# Predictions of a model fitted to DFT for possibly hypothetical materials (not calculations)

We ran ML-r²SCAN+rVV10 on Cs2PaTlTe6S7 [P2/m, no. 10] and found that its valence-band hole effective mass is 1.31 m₀.

We ran ML-r²SCAN, quasi-harmonic to first order on NaBaBi [P-62m, no. 189] and found that its mean linear thermal expansion coefficient at 300 K from r2SCAN is 20.0 ppm/K.

We ran ML-r²SCAN on the Y2Ni2Cu(110) surface [C2/c, no. 15] and found that its γ_surf is 1.37 J m⁻².

We ran ML-r²SCAN on amorphous AlSiZrOx (Al:Si:Zr = 37:36:27) (remark: a learned potential made the glass) and found that its zero-frequency dielectric constant is 9.2.

When amorphous Si-B-Ca-O-N (cation ratio Si:B:Ca = 78:13:9, N/(N+O) = 0.28) is calculated with ML-r²SCAN (remark: a learned potential made the glass), the zero-frequency dielectric constant is 5.73.

We ran ML-r²SCAN on Sc2CrO6 [C2/c, no. 15] and found that its mean κ_lat at 300 K with no phonon–isotope scattering (r2SCAN phonon BTE) is 2.20 W/(m K).

When the 4H-SiC–amorphous Sc0.7La0.3O1.5 interface is calculated with ML-r²SCAN with hybrid band edges (remark: a learned potential made the glass; this method failed a lab check), the band offset CBM(Sc0.7La0.3O1.5) − CBM(4H-SiC) is 0.43 eV.

We ran ML-r²SCAN+rVV10 with HSE06 band edges on Ca(111)/rock salt-type KCl(001) and found that its electron barrier height is 1.12 eV.

When In0.625Ga0.375As0.375P0.625/GaAs0.0625Sb0.9375 on InP(001) is calculated with ML-HSE06 + spin-orbit coupling (remark: this method failed a lab check), the band offset CBM(GaAs0.0625Sb0.9375) − CBM(In0.625Ga0.375As0.375P0.625) is 0.58 eV.

We ran ML-r²SCAN+rVV10 on the bismuthyl bromide(021) surface [Pmmn, no. 59] and found that its ionization energy is 6.83 eV.

When AgInHfS3 [Cmcm, no. 63] (temperature: 300) is calculated with ML-r²SCAN+rVV10, the mean κ_lat at 300 K with no phonon–isotope scattering (r2SCAN phonon BTE) is 0.98 W/(m K).

When Al3Sc(111)/In2O3(11−20) (corundum type) is calculated with ML-r²SCAN+rVV10 with HSE06 band edges, the electron barrier height is -0.74 eV.

We ran ML-r²SCAN on amorphous Y-Si-O-N (cation ratio Y:Si = 54:46, N/(N+O) = 0.21) (remark: a learned potential made the glass) and found that its estimated band gap (tail states included) is 3.65 eV.

When hexagonal Zr5Si3(10-10)/orthorhombic AgCd2GaS4(110), fit 2 is calculated with ML-r²SCAN+rVV10 (remark: this method failed a lab check), the work of separation is 2.44 J m⁻².

We ran ML-r²SCAN with HSE06 band edges on Bi on Se's site in Cd4Se3S [I-42m] (in the growth that favours it most) (remark: further charges may be stable) and found that its midgap formation energy is 1.51 eV.

We ran ML-r²SCAN on Ni6SnAs [P4/mmm, no. 123] and found that its K0 is 195 GPa.

We ran ML-r²SCAN with HSE06's shift on amorphous As–Se–S (12 at.% As, 62 at.% Se and 26 at.% S) (remark: a learned potential made the glass; this method failed a lab check) and found that its estimated optical gap E_opt from Tauc extrapolation is 1.64 eV.

When amorphous Ga–As–Te–Se (12 at.% Ga, 14 at.% As, 63 at.% Te and 11 at.% Se) is calculated with an ML model of a learned potential, the density ρ is 5.36 g cm⁻³.

We ran ML-r²SCAN+rVV10 with HSE06 band edges on Pm-3m SrTiO3(100) on Pm-3m CsCl(110), fit 3 and found that its band offset VBM(SrTiO3) − VBM(CsCl) is 0.56 eV.

We ran ML-r²SCAN+D4 on RbBa3Au3C12NF4 [R3m, no. 160] and found that its E_f is -1.07 eV atom⁻¹.

When the ZnPtSi(111) surface [F-43m, no. 216] is calculated with ML-RPBE, the RPBE-calculated adsorption energy E_ads for COOH is -0.55 eV.

When C2/c LuNbO4(010) on F-43m BAs(110) is calculated with ML-r²SCAN+rVV10 with HSE06 band edges, the band offset VBM(LuNbO4) − VBM(BAs) is -4.05 eV.

We ran ML-r²SCAN+rVV10 on Cs2LiInP2 [Ibam, no. 72] and found that its valence-band hole effective mass is 1.06 m₀.

When NaSc2PS2 [R-3m, no. 166] is calculated with ML-HSE, the estimated energy gap is 1.07 eV.